Values estimated by a neural network for possibly hypothetical materials (not first-principles results)

| Formula | Theory | Remark | Interfacial work of separation [J m⁻²] |
|---|---|---|---|
| InSe(0001) [R3m] with a Te₃SeO₈(001) [P1̄] overlayer, lattice match 2 | ML-r2SCAN+rVV10 | this method failed a lab check | 0.21 |
| PtS₂(0001) [P3̄m1] with a DyNiSb(110) [F4̄3m] overlayer | ML-r2SCAN+rVV10 | this method failed a lab check | 1.22 |
| WC(101̄0) [P6̄m2] with a Ta₂Se(001) [P4/nmm] overlayer | ML-r2SCAN+rVV10 | this method failed a lab check | 0.78 |
| B₄C(010) [Cm] with a Ti₃SiC₂(0001) [P6₃/mmc] overlayer | ML-r2SCAN+rVV10 | this method failed a lab check | 4.91 |
| La₂Zr₂O₇(110) [Fd3̄m] with a LiBr(100) [Fm3̄m] overlayer | ML-r2SCAN+rVV10 | this method failed a lab check | 0.53 |
| MgMoO₄(010) [C2/m] with an As(0001) [R3̄m] overlayer | ML-r2SCAN+rVV10 | this method failed a lab check | 0.29 |
| YN(100) [Fm3̄m] with a HgCdTe₂(001) [P4̄m2] [zincblende (100)] overlayer | ML-r2SCAN+rVV10 | this method failed a lab check | 0.60 |
| ZnO(0001)A [P6₃mc] with a TaS₂(0001) [P6₃/mmc] overlayer | ML-r2SCAN+rVV10 | this method failed a lab check | 1.06 |
| Zr₅Al₃C(0001) [P6₃/mcm] with a BP(110) [F4̄3m] overlayer | ML-r2SCAN+rVV10 | this method failed a lab check | 2.98 |
| AlGaN₂(100) [Pmc2₁] [wurtzite (11-20)] with an YCo₅(0001) [P6/mmm] overlayer | ML-r2SCAN+rVV10 | this method failed a lab check | 2.73 |
| CoSi₂(110) [Fm3̄m] with a NbSe₃(001) [P2₁/m] overlayer | ML-r2SCAN+rVV10 | this method failed a lab check | 1.16 |
| P63/mmc InSe(0001) on P2/c GdTaO4(001) | ML-r2SCAN+rVV10 | this method failed a lab check | 0.33 |